Surrogate-model predictions for possibly hypothetical materials

Calculations on Fe2MnSi (P42/mmc, #131) with ML-r2SCAN yield a plasma frequency of 3.93 eV. Calculations on the Mn_Si defect in Sr2Si (Pnma, #62) with ML-HSE06 (remark: further charges may be stable) yield a transition level above valence band (0/-1) of 0.60 eV. Calculations on a neutral Ag vacancy in Ag4Ge3S8 (P4132) (Ag-rich) with ML-r2SCAN+rVV10 yield a formation energy of 0.75 eV. With ML-r2SCAN, we obtain for Na2CaY2Se4S3 (P21/c) a bulk modulus of 45.0 GPa. With an ML model of the study of adsorption in HSE06 (starting from r2SCAN's structures), we obtain for YSiSb(201) surface (P4/nmm, #129) an adsorption energy of OH by HSE06 of -1.48 eV. With ML-HSE06 + spin-orbit coupling, we obtain for an AlxGa1−xAs (x = 0.4375)/ZnS0.375Se0.3125Te0.3125 heterostructure on a (001) GaAs0.8125Sb0.1875 substrate (remark: this method failed a lab check) a hole barrier from the first layer into the second of 0.37 eV. With ML-r2SCAN, we obtain for TiAs(100) surface (Fm-3m, #225) an adsorption energy of H by r2SCAN of 0.46 eV. Calculations on the Y(0001)–1L BiOI interface with ML-r2SCAN+rVV10 with HSE06 band edges (remark: this method failed a lab check) yield an electron barrier of -0.76 eV. With ML-r2SCAN, we obtain for a dilute Ga dopant in bcc Nb a heat of solution from its element of -0.79 eV. With ML-r2SCAN with HSE06 band edges, we obtain for the Zr2Si/4H-SiC(000-1) metal-semiconductor junction (remark: this method failed a lab check) an electron barrier of 1.38 eV. Calculations on a dilute Ga dopant in La (P63/mmc, #194) with ML-r2SCAN yield a heat of solution from its element of -0.91 eV. With ML-r2SCAN+U, we obtain for CaFePb(PO4)3 (P1, #1) (remark: without LO-TO splitting) a highest zone-center phonon of 1179 cm-1. With ML-HSE06, we obtain for the Si_Cr defect in Ga7CrO12 (P-1, #2) (remark: further charges may be stable) a transition level above valence band (+1/0) of 3.81 eV. Calculations on CeAc2NiO6 (C2/m) with ML-r2SCAN yield a predicted band gap of 1.39 eV. Calculations on IrPS(110) surface (Pca21, #29) with ML-r2SCAN+rVV10 yield an ionization potential of 5.25 eV. With ML-r2SCAN+rVV10 with HSE06 band edges, we obtain for the TiTe2–1L ZrS2 interface (remark: this method failed a lab check) an electron barrier of 0.28 eV. Calculations on the AuCu/AlN(0001) metal-semiconductor junction with ML-r2SCAN yield an interface energy of 1.88 J/m². Calculations on the neutral v_Br defect in KTlPdBr4 (Pmmm, #47) (Br-rich growth conditions) with ML-r2SCAN+rVV10 yield a formation energy of 1.92 eV. Calculations on TaY2N (Pm, #6) with ML-r2SCAN yield a predicted band gap of 0.00 eV. Calculations on the ScGa/InAlP2(001) metal-semiconductor junction with ML-r2SCAN yield an interface energy of -0.76 J/m². With ML-r2SCAN+rVV10, we obtain for the Bi(0001)–1L Bi2Te3 interface a unrelaxed work of separation of 0.34 J/m². With ML-r2SCAN with HSE06 band edges, we obtain for the RhO2/AlN(10-10) metal-semiconductor junction (remark: this method failed a lab check) an electron barrier of 3.80 eV. With ML-r2SCAN, we obtain for CsNa(NLi2)2 (P3221, #154) a predicted band gap of 1.11 eV. With an ML model of the study of adsorption in HSE06 (starting from r2SCAN's structures), we obtain for the (01-14) surface of Pd2PtAl6 (P3m1) an adsorption energy of OH by HSE06 of -1.45 eV.